| Formula | Space group | Functional | Mean atomic volume [Å³ per atom] |
|---|---|---|---|
| Zr3PdIr2In2Ga | Amm2 | ML-DFT (r2SCAN) | 18.6 |
| Sr2Ca(AsO4)2 | R-3m | ML-DFT (r2SCAN) | 13.4 |